# Properties predicted by machine learning for known or invented materials (not first-principles results)

1. tetragonal Hf3Ge2(100) contact to cubic aluminum phosphide (110): ML-r2SCAN+rVV10 with HSE06 band edges (remark: this method failed a lab check) barrier height ΦBn 0.63 eV
2. amorphous Ge49W29Mg13S9 oxide: ML-r2SCAN with HSE06's shift (remark: a learned potential made the glass; this method failed a lab check) predicted Tauc optical gap 4.49 eV
3. orthorhombic strontium hafnate (010) with a trigonal GST(0001) overlayer: ML-r2SCAN+rVV10 (remark: this method failed a lab check) W_sep 0.43 J m⁻²
4. tetragonal Heusler Rh2FeSn, Sn and Fe on each other's sites, charge: 0: ML-r²SCAN antisite pair formation energy (nearby sites) 0.75 eV
5. KxAg1−xNbO3 (x = 0.5)/barium titanate (substrate: CaTiO3(001)): an ML model of a dielectric-dependent hybrid + SOC (remark: this method failed a lab check) VBM of the first layer relative to the second layer 0.33 eV
6. intermetallic La3Sn13 (space group Amm2, no. 38): ML-r²SCAN formation energy -0.37 eV atom⁻¹
7. a-Zn0.57Sn0.24Ge0.19O1.43: ML-r2SCAN+rVV10 (remark: a learned potential made the glass) modulus of elasticity 99 GPa
8. C7H8CuMoN2O2 (space group P-1): ML-HSE predicted energy band gap 2.77 eV
9. AlGaAs2(110)–Ti2Pd3 interface: ML-r²SCAN interface energy E_int 0.49 J m⁻²
10. amorphous 60ZrO2·34.7HfO2·5.3Al2O3: ML-r²SCAN (remark: a learned potential made the glass) dielectric constant κ (static) 21.0
11. TiPdGe on Ga2AsP(110): ML-r²SCAN interface energy E_int 0.82 J m⁻²
12. MgMoAl2B8 (magnesium molybdenum aluminum boride) (space group P6/mmm, no. 191), (11-21) slab: ML-r²SCAN work function φ 4.43 eV
13. 1L tin diselenide contacted by vanadium nitride (100): ML-r2SCAN+rVV10 work of separation without relaxation 0.88 J m⁻²
14. intermetallic Hf2Pd9Al8 (space group R-3m, no. 166): ML-r²SCAN predicted energy band gap 0.00 eV
15. 1L bismuth telluride contacted by tantalum carbide (100): ML-r2SCAN+rVV10 with HSE06 band edges (remark: this method failed a lab check) barrier height ΦBn -0.88 eV
16. CdFeSc4O8 (cadmium iron scandium oxide) (space group Cm, no. 8): ML-r2SCAN+U (remark: without LO-TO splitting) maximum zone-center phonon frequency (no LO-TO splitting) 643 cm^-1
17. a-SiO2/a-HfO2 interface with Yb–Ga oxide interlayer (cation ratio 75:25): ML-r²SCAN (remark: a learned potential made the glass; this method failed a lab check; the HfO2 is largely crystalline) change in threshold voltage -0.182 V
18. Sr2SnPbS4 (space group P2/m): ML-r2SCANh formation energy -1.49 eV atom⁻¹
19. C30H20Cl2 (space group P-1, no. 2): ML-HSE predicted energy band gap 2.42 eV
20. TaNb4S4 (tantalum niobium sulfide) (space group I4/m, no. 87): ML-HSE predicted energy band gap 0.00 eV
21. CaFe2Ge2 (calcium iron germanide) (space group I4/mmm, no. 139), (0 0 1) slab: ML-r²SCAN surface energy σ 1.20 J m⁻²
22. a-As56Se40Si4: ML-r2SCAN+D3 (remark: a learned potential made the glass) energy of formation 0.00 eV atom⁻¹
23. interface between nickel(001) and zinc oxide (10−10) (wurtzite structure): ML-r2SCAN+rVV10 (remark: this method failed a lab check) W_sep 2.15 J m⁻²
24. TlSr2NbO6 (thallium strontium niobium oxide) (space group I4/m, no. 87), (1 2 1) slab: ML-r²SCAN surface energy σ 1.04 J m⁻²
25. ordered Ba1.8Sr1.2In2Sn2 (space group C2/m, no. 12): ML-r²SCAN shear elastic modulus 21.3 GPa
26. Cs2BaTiSe5 (cesium barium titanium selenide) (space group P2_12_12_1, no. 19): ML-r²SCAN electronic part of the relative permittivity (εel) 5.13
27. potassium pentazolate (KN5) (space group Pnma, no. 62), (1 0 0) slab: ML-r²SCAN IP 5.87 eV
28. TaFeC2 (tantalum iron carbide) (space group P4/nmm, no. 129), neutral carbon-site vacancy (VC), at the C-rich extreme: ML-r²SCAN energy of formation 0.06 eV
29. Te2SeO3F6 (space group P21): ML-r2SCAN+rVV10 formation energy -1.71 eV atom⁻¹
30. SrMg2(PO4)2 (space group P-3, no. 147), (10-11) slab: ML-r²SCAN surface energy σ 0.66 J m⁻²
31. Hf3O (hafnium oxide) (space group R-3c, no. 167), (01-15) slab: ML-r²SCAN work function φ 3.76 eV
32. FrMnI3 (space group P63/mmc), (10-12) surface, from the bulk band edges: ML-r2SCAN+U+rVV10 IP 6.07 eV